Approximate values from a learned model for real and hypothetical materials (not first-principles results)

With ML-DFT-r2SCAN, we obtain for Rh5 Sc1 [Cmmm] a shear modulus of 113 GPa.
Calculations on Ag1 Cs3 Ge7 O15 [Pmm2] with ML-DFT-r2SCAN yield a shear modulus of 24.0 GPa.
Calculations on Rb3Cr11S18 [C2/m] with ML-DFT-r2SCAN yield a shear modulus of 37.0 GPa.
With ML-DFT-r2SCAN, we obtain for Sr3In2Fe4Bi3O18 [R3] a shear modulus of 67 GPa.
Calculations on Bi2 Mg5 [C2/c] with ML-r²SCAN+rVV10 yield a shear modulus of 12.3 GPa.
Calculations on Ag1 Cd1 F8 Mg2 [P2/m] with ML-DFT-r2SCAN yield a shear modulus of 30.3 GPa.
With ML-DFT-r2SCAN, we obtain for ScRhCu6 [Pmm2] a shear modulus of 47.5 GPa.
With ML-DFT-r2SCAN, we obtain for Co3 Ga2 Zr1 [P-3m1] a shear modulus of 82 GPa.
Calculations on Al3 Ga3 Rh3 Ru4 Sc9 [Pmmn] with ML-DFT-r2SCAN yield a shear modulus of 57 GPa.
With ML-DFT-r2SCAN, we obtain for Fe2 H12 Na2 Sc1 Y1 [P-4m2] a shear modulus of 51 GPa.
Calculations on Mo2 Ta1 Zr2 [R-3m] with ML-r²SCAN+rVV10 yield a shear modulus of 55 GPa.
Calculations on Al1 Na1 O2 [Cm] with ML-DFT-r2SCAN yield a shear modulus of 41.3 GPa.